Surrogate-model predictions

| crystal | method | remark | work of separation per unit area [J m⁻²] |
|---|---|---|---|
| TiTc(111)/AlSb(111)B | ML-estimated r²SCAN+rVV10 | this method failed a lab check: work of separation | 3.83 |
| Al(110)/Ag₂BaSnS₄(001) | ML-estimated r²SCAN+rVV10 | this method failed a lab check: work of separation | 0.94 |
| Ta₂Si(112)/Ta₂Ni(110) | ML-estimated r²SCAN+rVV10 | - | 6.22 |
| AlB2-type YSi₂(112̄0)/Ga₂AsP(100) [zincblende (110)] | ML-estimated r²SCAN+rVV10 | this method failed a lab check: work of separation | 0.84 |